These calculated values have been blurred a little, so none is exact.

If you need the trap level Et − Ev (2+/+) for an O vacancy defect neighboring a Zn vacancy defect in wurtzite zinc monoxide (P6_3mc, hexagonal), approximate HSE06 gives about 0.3 eV.
Density functional theory with approximate r²SCAN with HSE06 band edges puts the barrier height ΦBp for Pt/ZnO (10-10) (remark: this method failed its lab check) at 1.46 eV.
Property: metastable trap level Et − Ev (5+/4+); system: C on O's site next to F on O's site in HfZrO4 (Pc, an ordered alloy) (remark: the host may rearrange around C_O–F_O(+5)); approximate r²SCAN value: 1.70 eV.
For the MoSTe/PdSe2 vdW heterojunction, the conduction-band edge of MoSTe above that of PdSe2 expected from approximate r²SCAN+rVV10 with HSE06 band edges is 0.35 eV.
Approximate r²SCAN+rVV10 with HSE06 band edges puts the conduction-band edge of MgI2 above that of YOBr for the MgI2/YOBr vdW heterojunction at about -0.62 eV.
Here the E_bind for neutral pair from neutral constituents (positive = bound) for a C-for-Al substitution neighboring a Ga-for-Al substitution in corundum (aluminum(III) oxide) is given by approximate HSE06 as -0.08 eV.
